Rough figures, taken from calculations and perturbed at random.

Approximate DFT-HSE06 | In migration by the vacancy mechanism in ZnO (P63mc, wurtzite, on Zn's site, paired with a vacancy of Zn, charge -1) | E_mig within the (0 0 1) plane | about 1.03 eV
The approximate DFT-r2SCAN number for the shift of the VBO and CBO (Al₀.₅Ga₀.₅As − GaAs) of Bi in place of As at the interface of Al0.5Ga0.5As on GaAs(001) (1.56×10¹⁴ per cm²) is about 0.01 eV.
Turning to the C–Al complex (Cᵢ–Al_{C}) in diamond (C), the approximate DFT-HSE06 binding energy of the complex (neutral pair from neutral constituents, positive if bound) amounts to 3.3 eV.
In the case of diffusion of O-site F via O vacancies in rutile TiO₂ (q=+3) (remark: The guest and the vacancy have formal charges of one sign, so they may repel, and be kept together only by the definition), the three-dimensional migration energy from approximate DFT-r2SCAN is about 1.94 eV.
If you need the binding energy of the complex (neutral pair from neutral constituents, positive if bound) for the Te–Si complex (Te_{P}–Si_{Ga}) in GaP, approximate DFT-HSE06 gives about 0.97 eV.
Approximate r²SCAN+rVV10 work of separation (WoS) for marcasite-type copper diselenide (101) on top of zircon-type hafnium silicate (100) (remark: this method failed a lab check: work of separation): about 0.7 J m⁻².
For the free energy change per solute atom on segregation from the bulk to grain boundaries of Na-doped Ti at 800 K, approximate DFT-r2SCAN yields about -0.4 eV.
With approximate DFT-HSE06, the segregation energy relative to bulk germanium for an interstitial copper impurity at the film-substrate interface of GaAs on Ge(110) (1.46×10¹⁴ per cm²) (remark: another sort of site lies lower) is about -0.05 eV.
